tetragonal intermetallic Ca2AuGa7(100) slab (space group P-4m2) by ML-DFT (r2SCAN) -> work function 3.99 eV
CaMgAg4Ga2 (space group R-3m), (0001) surface by ML-DFT (r2SCAN) -> surface energy 0.84 J/m²